Rough figures, taken from calculations and perturbed at random

{"formula": "Si-I", "case": "Ge_Si-Zn_Si associate", "xc": "approximate HSE", "complex binding energy ((Ge_Si-Zn_Si)⁰ from Ge_Si⁰ + Zn_Si⁰, isolated defects minus complex) [eV]": 0.29}
{"formula": "wurtzite GaN", "case": "F_N-Ge_Ga associate", "xc": "approximate HSE", "complex binding energy (neutral pair from neutral constituents, isolated defects minus complex) [eV]": 1.13}
{"formula": "baddeleyite-type HfO2", "case": "Al_Hf-S_O associate", "xc": "approximate HSE", "remark": "a level of Al_Hf–S_O may be missing", "complex binding energy ((Al_Hf-S_O)⁻¹ from Al_Hf⁻¹ + S_O⁰, isolated defects minus complex) [eV]": 1.61}
{"formula": "cubic Sc2O3", "sg": "Ia-3", "case": "point defect V_O", "xc": "approximate HSE", "transition level ε(+2/+1) measured down from the CBM [eV]": 1.98}
{"formula": "corundum Al2O3", "case": "migration of the Ga_Al–V_Al pair, triply negative", "xc": "approximate HSE", "barrier to long-range migration in three dimensions [eV]": 2.4}
{"formula": "monoclinic Ga2O3", "case": "In_Ga-Zn_Ga associate", "xc": "approximate HSE", "complex binding energy (neutral pair from neutral constituents, isolated defects minus complex) [eV]": -0.11}
{"formula": "C", "sg": "Fd-3m", "case": "P on C's site next to P on C's site", "xc": "approximate HSE", "remark": "P_C–P_C(-1) has rearranged away from the named sites; the host may rearrange around P_C–P_C(-1)", "complex binding energy ((P_C-P_C)⁻¹ from P_C⁰ + P_C⁰ + e⁻, isolated defects minus complex) [eV]": 3.33}
{"formula": "GeO2", "sg": "P42/mnm", "case": "Zr migration by the interstitial mechanism, rutile, charge +4", "xc": "approximate HSE", "remark": "In r2SCAN a form with the displaced host atom further from the guest, or the host further rearranged, lies up to 0.6 eV below the lowest compact form", "barrier to long-range migration in three dimensions [eV]": 2.14}
{"formula": "tetragonal SrTiO3", "case": "V_O-V_O associate", "xc": "approximate HSE", "remark": "sensitive to the host's soft mode; the perfect host can distort, which the reference lacks; v_O–v_O(+4) may not be converged", "complex binding energy (n-type limit, EF = Ec, isolated defects minus complex) [eV]": -0.16}
{"formula": "β-Si3N4", "sg": "P63/m", "case": "C on Si's site next to a vacancy of Si", "xc": "approximate HSE", "remark": "C_Si–v_Si can rearrange into a lower defect; v_Si can rearrange into a lower defect", "complex binding energy (neutral pair from neutral constituents, isolated defects minus complex) [eV]": 2.56}
{"formula": "bixbyite In2O3", "case": "migration of the Hf_In–V_In pair, doubly negative", "xc": "approximate r²SCAN", "barrier to long-range migration in three dimensions [eV]": 3.54}
{"formula": "monoclinic ZrO2", "sg": "P2_1/c", "case": "Ge_Zr-Sc_Zr associate", "xc": "approximate HSE", "complex binding energy ((Ge_Zr-Sc_Zr)⁻³ from Ge_Zr⁻² + Sc_Zr⁻¹, isolated defects minus complex) [eV]": -0.14}
{"formula": "wurtzite AlN", "sg": "P63mc", "case": "Ga on Al's site next to S on N's site", "xc": "approximate HSE", "complex binding energy (neutral pair from neutral constituents, isolated defects minus complex) [eV]": 0.54}
{"formula": "CuAu-I ordered InGaAs2", "sg": "P-4m2", "case": "Si_Ga-V_As associate, an ordered alloy", "xc": "approximate HSE", "complex binding energy (neutral pair from neutral constituents, isolated defects minus complex) [eV]": 0.07}
{"formula": "α-quartz SiO2", "case": "N_O-V_O associate", "xc": "approximate HSE", "remark": "N_O–v_O(+2) has rearranged away from the named sites", "complex binding energy (p-type limit, EF = Ev, isolated defects minus complex) [eV]": -0.36}
{"formula": "zinc blende GaP", "sg": "F-43m", "case": "O_P-V_Ga associate", "xc": "approximate HSE", "remark": "v_Ga can rearrange into a lower defect", "complex binding energy ((O_P-V_Ga)⁻¹ from O_P⁺¹ + V_Ga⁻², isolated defects minus complex) [eV]": 2.7}
{"formula": "4H-SiC", "case": "As_Si-C_i associate", "xc": "approximate HSE", "complex binding energy ((As_Si-C_i)⁰ from As_Si⁺¹ + C_i⁻¹, isolated defects minus complex) [eV]": 0.68}
{"formula": "InGaZnO4", "sg": "P2/m", "case": "W_In-Zn_Ga associate, an ordered alloy", "xc": "approximate HSE", "remark": "W_In(+3) may not be converged", "complex binding energy ((W_In-Zn_Ga)⁺² from W_In⁺³ + Zn_Ga⁻¹, isolated defects minus complex) [eV]": 1.1}
{"formula": "BN", "sg": "F-43m", "case": "Si on B's site next to a vacancy of N", "xc": "approximate HSE", "remark": "v_N can rearrange into a lower defect", "complex binding energy ((Si_B-V_N)⁻² from Si_B⁻¹ + V_N⁻¹, isolated defects minus complex) [eV]": 7.38}
{"formula": "bcc W", "case": "migration of the Sn_W–V_W pair", "xc": "approximate r²SCAN", "barrier to long-range migration in three dimensions [eV]": 2.05}
{"formula": "zinc blende AlAs", "case": "sulfur interstitial migration, net charge 0", "xc": "approximate HSE", "barrier to long-range migration in three dimensions [eV]": 1.18}
{"formula": "anatase TiO2", "sg": "I4_1/amd", "case": "N_O-N_O associate", "xc": "approximate HSE", "remark": "a level of N_O–N_O may be missing", "complex binding energy ((N_O-N_O)⁻² from N_O⁻¹ + N_O⁻¹, isolated defects minus complex) [eV]": -0.17}
{"formula": "sinoite (Si2N2O)", "case": "Al_Si-O_N associate", "xc": "approximate HSE", "transition level ε(+1/0) measured down from the CBM [eV]": 6.6}
{"formula": "C-type Y2O3", "case": "Hf_Y-V_Y associate", "xc": "approximate HSE", "remark": "the host may rearrange around Hf_Y–v_Y(+2); the host may rearrange around Hf_Y–v_Y(+1)", "transition level ε(+2/+1) measured from the VBM [eV]": 0.65}
{"formula": "YF3", "sg": "Pnma", "case": "Ta migration by the interstitial mechanism, orthorhombic, charge +5", "xc": "approximate r²SCAN", "remark": "The lowest form's or the saddle's largest moves, in the smaller cell and then in HSE06, add up to over 0.8 Å, so HSE06's value is less sure", "E_mig along [0 1 0] [eV]": 1.8}